Approximate values from a learned model for real and hypothetical materials (not first-principles results)

Calculations on BaFeS2F2 (P2/c, monoclinic) with ML-r2SCAN meta-GGA yield an ε_s of 12.9.

With ML-RPBE, we obtain for a CaTaTi2Ir3(21-31) slab (R3, rhombohedral) a RPBE E_ad(CH3) of 0.05 eV.

With ML-r2SCAN meta-GGA, we obtain for Sr2GdCu2GaO7 (P-1, triclinic) (remark: without LO-TO splitting) a highest Γ-point phonon frequency of 690 cm^-1.

Calculations on an isolated Ru impurity in fcc Cu with ML-r2SCAN meta-GGA yield a heat of solution with respect to the pure elemental solute of 1.06 eV.

Calculations on ZnGe4(AsO4)6 (R-3) with ML-r2SCAN+rVV10 yield an estimated electronic band gap of 3.44 eV.

With ML-r2SCAN on a learned potential's paths, we obtain for O interstitial migration in Cr3SiS4O16 (Pmc21, orthorhombic) (path: the easiest) a migration barrier of 0.81 eV.

Calculations on interstitial Cu in Gd2O3 (C2/m) with ML-r2SCAN with HSE06 band edges (remark: further charges may be stable) yield a (+1/0) charge transition level above the VBM of 4.07 eV.

Calculations on a Re2P/indium phosphide (001) stack with ML-r2SCAN with HSE06 band edges (remark: this method failed a lab check) yield an n-type Schottky barrier height of 0.36 eV.